Surrogate-model predictions

- baddeleyite (zirconium dioxide), yttrium–indium complex (YZr–InZr): estimated HSE06 binding energy (positive if they attract) (between neutral defects) 1.16 eV
- anatase titanium dioxide, cobalt–sulfur complex (Co(i)–S(O)): ML-estimated HSE06 (remark: shallow levels aren't counted) transition level above valence band (+8/+6) 1.49 eV